# Surrogate-model predictions for materials that may not exist

Task: estimate the ML-r2SCAN+rVV10 result for amorphous Ba54Mo27B13Si6 oxide (remark: a learned potential made the glass).
Answer: formation energy per atom (E_form) -2.89 eV per atom

Q: What does an ML model of a learned potential give for amorphous Te-As-Ge-S-Ga (28 at.% As, 15 at.% Ge, 15 at.% S and 10 at.% Ga, balance Te)?
A: The dens. is 4.76 g cm⁻³.

Q: What does ML-r²SCAN give for a solid solution of thallium in titanium at a temperature of 800 K?
A: The free energy of grain boundary segregation is -0.33 eV.

Task: estimate the ML-r²SCAN result for the (11-20) surface of Ti2Ni (P63/mmc).
Answer: ΔE_H* (r2SCAN) -1.19 eV

Task: estimate the ML-r2SCAN+D3 result for amorphous Te-Si-As (20 at.% Si and 15 at.% As, balance Te) (remark: a learned potential made the glass).
Answer: formation energy per atom (ΔEf) 0.05 eV per atom

Task: estimate the ML-HSE result for interstitial O (O_i) in beryllium monoxide (BeO) (P6_3mc) (remark: further charges may be stable).
Answer: trap level Et − Ev (0/1+) 1.22 eV

Q: What does ML-r2SCAN+rVV10 give for BaAu2PbSeS3 (P1) (remark: without LO-TO splitting)?
A: The highest optical phonon frequency at Γ is 330 cm⁻¹.

Task: estimate the ML-HSE result for Tl3Fe2Br8 (P1).
Answer: predicted band gap 1.78 eV